Surrogate-model predictions

Compound  Symmetry  System  Functional  Remark  Result
α-Al2O3  R-3c  Mo on Al's site next to Te on O's site  surrogate HSE06 hybrid DFT  -  binding energy (positive if they attract) (Mo_Al(-2) + Te_O(0) → Mo_Al–Te_O(-2)) 1.2 eV
m-HfO2  -  nitrogen-for-oxygen substitution paired with a tin-for-hafnium substitution  surrogate HSE06 hybrid DFT  shallow levels aren't counted  transition level above valence band (+5/+4) 0.57 eV
4H-SiC  P63mc  fluorine-for-carbon substitution paired with a lutetium-for-silicon substitution  estimated HSE06 hybrid DFT  shallow levels aren't counted  transition level above valence band (+1/0) 1.57 eV
wurtzite GaN  -  iodine-for-nitrogen substitution paired with a silicon-for-gallium substitution  estimated HSE06 hybrid DFT  shallow levels aren't counted  transition level above valence band (+3/+1) 2.22 eV
tetragonal ZrO2  P42/nmc  sulfur interstitial migration, q=-2  ML-predicted HSE06 hybrid DFT  -  migration barrier 1.22 eV
quartz (SiO2)  P3221  hafnium-for-silicon substitution paired with a zinc-for-silicon substitution  ML-predicted HSE06 hybrid DFT  -  binding energy (positive if they attract) (Hf_Si(0) + Zn_Si(+1) → Hf_Si–Zn_Si(+1)) 0.6 eV
Si-I  -  silver substitutional paired with a chlorine interstitial  estimated HSE06 hybrid DFT  -  binding energy (positive if they attract) (Ag_Si(-1) + Cl_i(0) → Ag_Si–Cl_i(-1)) 1.45 eV